Machine-learning estimates for materials that may not exist (not first-principles results):

With ML-r2SCAN+rVV10, we obtain for monolayer SnS/NiSi2(110) an energy per unit area to separate the interface into unrelaxed slabs of 0.62 J/m².
With ML-r2SCAN+rVV10, we obtain for monolayer PdSe2 on Os(0001) an energy per unit area to separate the interface into unrelaxed slabs of 3.63 J/m².
With ML-r2SCAN+rVV10, we obtain for monolayer h-BN/CoSi2(111) an energy per unit area to separate the interface into unrelaxed slabs of 0.29 J/m².
Calculations on monolayer Sb2Te3 on Pb(100) with ML-r2SCAN+rVV10 yield an energy per unit area to separate the interface into unrelaxed slabs of 0.40 J/m².
With ML-r2SCAN+rVV10, we obtain for monolayer SnS2/Mo(111) an energy per unit area to separate the interface into unrelaxed slabs of 7.90 J/m².
With ML-r2SCAN+rVV10, we obtain for monolayer MoSi2N4 on Zn(10-10) an energy per unit area to separate the interface into unrelaxed slabs of 0.34 J/m².
With ML-r2SCAN+rVV10, we obtain for monolayer WSe2/CoSi2(110) an energy per unit area to separate the interface into unrelaxed slabs of 0.51 J/m².
Calculations on monolayer GaS/Mo(111) with ML-r2SCAN+rVV10 yield an energy per unit area to separate the interface into unrelaxed slabs of 2.59 J/m².